| Compound | Space group | Theory | Remark | Result |
|---|---|---|---|---|
| Mg₂InNbN₄ | Pmn2₁ | ML-r2SCAN | - | formation energy -0.93 eV atom⁻¹ |
| melt-quenched amorphous WO₃–SiO₂ (83 mol% WO₃, 17 mol% SiO₂) | - | ML-r2SCAN | a learned potential made the glass | low-frequency dielectric constant 9.8 |